Machine-learning estimates, not calculations

Compound & Symmetry & System & Method & Result \\
\hline
β-Ga2O3 & C2/m & Fe atom occupying a Ga site paired with Sc in place of one Ga atom & ML-predicted HSE06 & binding energy for Fe_Ga(+1) + Sc_Ga(0) → Fe_Ga–Sc_Ga(+1) 0.11 eV \\
wurtzite GaN & - & 1NN complex of the O interstitial with a single N interstitial & surrogate HSE06 & binding energy with the Fermi level at the conduction band's bottom 0.29 eV \\
o-HfO2 & Pca21 & single Be atom replacing Hf directly beside F substituting for O & ML-estimated HSE06 & binding energy in the neutral charge state 5.13 eV \\
diamond cubic Si & Fd-3m & I at a Si site paired with a vacancy on the Si site & ML-predicted HSE06 & stabilization energy of the pair in I_Si(+2) + v_Si(0) → I_Si–v_Si(+2) 3 eV \\
c-BN & - & 1NN complex of one Hf atom in place of a host B atom with Y at a site normally held by B & ML-HSE06 & binding energy of the +2 complex 0.19 eV \\
InGaZnO4 & P2/m & Mg on In's site next to Si on In's site, an ordered alloy & ML-predicted HSE06 & binding energy for Mg_In(+1) + Si_In(+1) → Mg_In–Si_In(+2) 0.26 eV \\
germanium & - & Co on Ge's site next to interstitial H & ML-HSE06 & pair binding energy at total charge 0 1.07 eV \\
4H-SiC & - & As on Si's site next to F on Si's site & estimated HSE06 & pair binding energy (As_Si(+1) + F_Si(0) → As_Si–F_Si(+1)) 0.67 eV \\
wurtzite ZnO & - & Mn_i defect and a vacancy left by a missing Zn atom side by side & ML-estimated HSE06 & binding energy (positive if they attract) (Fermi level at the valence band's top) 3.63 eV \\
zinc-blende InP & - & interstitial Na atom and interstitial Cu side by side & ML-HSE06 & binding energy evaluated at the conduction band's bottom -0.19 eV \\
wurtzite AlN & - & substitutional Be on the Al sublattice paired with Fe on the Al site & estimated HSE06 & stabilization energy of the pair in Be_Al(-1) + Fe_Al(-1) → Be_Al–Fe_Al(-2) -0.43 eV \\
α-quartz SiO2 & - & As on O's site next to P on Si's site & ML-estimated HSE06 & binding energy of the complex formed via As_O(0) + P_Si(+1) → As_O–P_Si(+1) 0.79 eV \\
zinc-blende CdTe & - & single As atom replacing Cd immediately neighbouring a single Ni interstitial & estimated HSE06 & binding energy for As_Cd(-1) + Ni_i(0) → As_Cd–Ni_i(-1) 0.48 eV \\
m-ZrO2 & - & complex of aluminum substituting for zirconium and lutetium on the zirconium site & estimated HSE06 & binding energy (positive if they attract) (Fermi level at the host's own trapped hole's level) 0.94 eV \\
rutile SnO2 & - & Ca at a Sn site paired with Ta on the Sn site & surrogate HSE06 & neutral-state association energy 2.95 eV \\
α-Al2O3 & - & first-neighbour pair formed by Sn substituting for Al and the C_i defect & ML-estimated HSE06 & stabilization energy of the pair in Sn_Al(+1) + C_i(+4) → Sn_Al–C_i(+5) -2.19 eV \\
In0.5Ga0.5As, with In and Ga in alternate (001) planes (the real alloy is mostly random) & - & nearest-neighbour configuration of Si occupying one In site and the Y-on-In substitution & ML-estimated HSE06 & neutral complex dissociation energy 0.04 eV \\
zinc-blende GaP & - & one Mo atom in place of a host Ga atom paired with the Ga monovacancy at nearest-neighbour distance & ML-HSE06 & binding energy when E_F lies at the valence band's top 0.38 eV \\
β-Si3N4 & - & substitutional Hf on the Si sublattice paired with substitutional Re on the Si sublattice & ML-HSE06 & binding energy with pair and constituents neutral 0.41 eV \\
bixbyite In2O3 & - & Fe_In-Be_i complex & ML-HSE06 & binding energy (positive if they attract) (Fermi level at the conduction band's bottom) 1.43 eV \\
cubic diamond (carbon) & - & defect pair of an Al substitutional and a vanadium interstitial defect & ML-HSE06 & complex binding energy (Al_C⁻ + vanadiumᵢ⁺ → (Al_C–vanadiumᵢ)⁰, isolated defects minus complex) 2.06 eV \\
hexagonal La2O3 & P-3m1 & chlorine atom occupying an oxygen site next to a sulfur atom occupying an oxygen site & ML-estimated HSE06 & reaction energy gain for Cl_O(+1) + S_O(+6) → Cl_O–S_O(+7) -0.17 eV \\
zinc-blende GaAs & - & tellurium substituting for arsenic next to interstitial nickel & ML-predicted HSE06 & binding energy (positive if they attract) (between neutral defects) 0.05 eV \\
zinc-blende ZnTe & - & complex of the Cu interstitial and the N_Te substitutional defect at nearest-neighbour separation & surrogate HSE06 & binding energy (positive if they attract) (between neutral defects) 2.86 eV \\